These calculated values have been blurred a little, so none is exact

{"formula": "SiC", "sg": "F-43m", "case": "Na migration by the interstitial mechanism, 3C, charge +1", "xc": "approximate r2SCAN", "migration energy (Em) for three-dimensional transport [eV]": 1.72}
{"formula": "GaN", "case": "Ca–Ca complex (CaGa–CaGa)", "xc": "approximate HSE06", "Eb for Fermi level at the conduction band minimum (energy released on pairing) [eV]": -0.1}
{"formula": "hexagonal La2O3", "sg": "P-3m1", "case": "Si on La's site next to a vacancy of O", "xc": "approximate HSE06", "Eb for Fermi level in the middle of the gap (energy released on pairing) [eV]": 0.33}
{"formula": "monoclinic ZrO2", "sg": "P2_1/c, No. 14", "case": "diffusion of the F(O)-V(O) complex, q=+3", "xc": "approximate HSE06", "remark": "The guest and the vacancy have formal charges of one sign, so they may repel, and be kept together only by the definition", "migration barrier in the (1 0 0) plane [eV]": 1.05}